Estimates from a network trained on simulations for materials that may not exist.

CaInSiO₄Cl in C2/c, monoclinic by ML-r2SCAN => ΔH_f -2.70 eV atom⁻¹
TlCoSbF₆ in P3, trigonal, (101̄2) surface plane, from the bulk band edges by ML-r2SCAN+U => ionization energy 6.65 eV
Pd₅AlSe in P4/mmm, tetragonal, Al–Se antisite pair, charge: 0 by ML-r2SCAN+rVV10 => total energy change on exchanging the positions of two nearby atoms 0.93 eV
BaCoS2 in P-1, Co on Ba's site by ML-r2SCAN+rVV10 with HSE06 band edges (remark: further charges may be stable) => charge-state transition level (0/-1) referenced to the VBM 1.47 eV
Ga₄SnSe₇ in Pmn2₁, orthorhombic by ML-r2SCAN => effective mass (holes) 1.97 m0
single-layer HfS₂ supported on Ag(111) by ML-r2SCAN+rVV10 => work of adhesion W_adh for rigid separation 0.74 J/m²
CaScAsSe in R3m, rhombohedral by ML-r2SCAN and r2SCAN+rVV10 => optical permittivity ε_opt 9.2
Ag₂CdSiS₄ in I4̄2m, tetragonal, (103) surface plane by ML-r2SCAN => surface energy 0.45 J/m²
As₂Te₃(001) (C2/m)/AgI(110) (Fm3̄m) heterojunction by ML-r2SCAN+rVV10 with HSE06 band edges => E_v(As₂Te₃) - E_v(AgI) 0.33 eV
β-Ga₀.₇₅Al₁.₂₅O₃–β-Ga₂O₃ heterointerface, strained to β-Ga₂O₃ (2̄01) by an ML model of a dielectric-dependent hybrid with spin–orbit coupling (remark: this method failed a lab check) => E_v(β-Al₁.₂₅Ga₀.₇₅O₃) - E_v(β-Ga₂O₃) -0.26 eV
SnO₂(110)–TiN(001) interface by ML-r2SCAN+rVV10 with HSE06 band edges => E_c − E_F at the interface -0.60 eV
BiAsN in Cm, monoclinic by ML-HSE06 => optical permittivity ε_opt 10.6
ZnTe/AlAs0.125Sb0.875 on GaSb(001) by ML-HSE06 with spin–orbit coupling (remark: this method failed a lab check) => E_v(ZnTe) - E_v(AlAs₀.₁₂₅Sb₀.₈₇₅) -0.29 eV
CrP in P-6m2 by ML-r2SCAN => mean linear CTE at 300 K 8.0 ppm/°C
magnesium cyanamide (MgCN₂) in R3̄m, rhombohedral, point defect Gaᵢ, under the most favorable growth conditions for the defect by ML-r2SCAN with HSE06 band edges (remark: further charges may be stable) => formation energy for E_F in the middle of the band gap 5.38 eV
Si(111) (Fd3̄m)/RbGeI₃(110) (Pm3̄m) heterojunction by ML-r2SCAN+rVV10 with HSE06 band edges => E_v(Si) - E_v(RbGeI₃) -0.76 eV
V₂Pd₉Ni in P4/mmm, tetragonal by ML-r2SCAN => ΔH_f -0.19 eV atom⁻¹
Li₂ZnCu₂SiO₈ in R3̄, rhombohedral, 300 K by ML-r2SCAN => lattice contribution to thermal conductivity in the isotopically pure limit 5.5 W m⁻¹ K⁻¹
MnCoAs₂ in P4/mmm, tetragonal, (110) surface plane by ML-r2SCAN => surface energy 0.72 J/m²
LaGa₂(0001) (P6/mmm)/Al(100) (Fm3̄m), lattice match 3 by ML-r2SCAN+rVV10 (remark: this method failed a lab check) => work per unit area to separate the interface into two free surfaces 2.32 J/m²
Na₃Tl₃SnIr₂F₁₈ in P1̄, triclinic by ML-r2SCAN and HSE06 => optical permittivity ε_opt 2.45
BaMn₆Zn₁₂Pt in R3̄m, rhombohedral by ML-r2SCAN => compression modulus 79 GPa
LiSr5GdMg5O12 in P-1, (-112) surface by ML-r2SCAN+rVV10 => surface energy 1.07 J/m²
CaHg₃Te₄ in I4̄2m, tetragonal, (001) surface plane by ML-r2SCAN+rVV10 => ionization energy 5.64 eV